According to ML-r2SCAN+rVV10 with HSE06 band edges, antisite germanium on the antimony sublattice in GST124 (GeSb2Te4) (#160) (remark: further charges may be stable) has a (+/0) donor level above the valence band of 0.01 eV.